These calculated values have been blurred a little, so none is exact.

The approximate PBE0 number for the E(3-/1-) - E_VBM of aluminum on the zirconium site complexed with strontium on the hafnium site in HZO (Pc, long-range-ordered alloy) (remark: the host may rearrange around Al_Zr–Sr_Hf(-1)) is 1.85 eV.
If you need the work of adhesion Wad for rigid separation for AuSc on amorphous HfSiO4 (remark: a learned potential made the glass), approximate r2SCAN gives 1.7 J/m^2.
Our approximate r2SCAN estimate of the upper limit of the migration energy within the (0 0 1) plane for In migration by the vacancy mechanism in Ga2O3 (C2/m, β-phase, on Ga's site, paired with a vacancy of Ga, charge -3) (remark: The r2SCAN search in the smaller supercell gave a path whose top lies 0.4 eV above this path's highest saddle in that same cell) is about 2.7 eV.
In the approximate r2SCAN description of the Cd-on-Al or Cd-on-Ga substitutional defect at the interface of AlAs on (001) GaAs (0.78×10¹⁴/cm²), the interfacial segregation energy relative to bulk AlAs is -0.08 eV.
Modelling interfacial N-site C in the In₀.₂₅Ga₀.₇₅N/GaN(0001) heterostructure (2.85×10¹⁴/cm²) with approximate r2SCAN, one finds that the interfacial segregation energy relative to bulk In₀.₂₅Ga₀.₇₅N is about 0.0 eV.
Evaluating the E(1-/0) - E_VBM for magnesium on the silicon site complexed with phosphorus on the carbon site in 4H-silicon carbide (P6₃mc) with approximate HSE06 gives about 0.9 eV.
Next is germanium on the silicon site complexed with a vacant oxygen site in alpha-quartz silica (remark: Ge_Si–v_O(+2) may not be converged), where approximate r2SCAN puts the metastable E(1+/2+) - E_VBM at 1.8 eV.
The approximate r2SCAN data give the Em along [0 0 1] for migration of the germanium interstitial in rutile titanium dioxide (q = +4) (remark: The test that the top is a first-order saddle didn't settle) as about 0.43 eV.
At the approximate r2SCAN level, the Em along [0 0 1] for the fluorine–vacancy pair moving on the oxygen sublattice in polar orthorhombic hafnium oxide (q = +3) (remark: The guest and the vacancy have formal charges of one sign, so they may repel, and be kept together only by the definition) is about 0.54 eV.
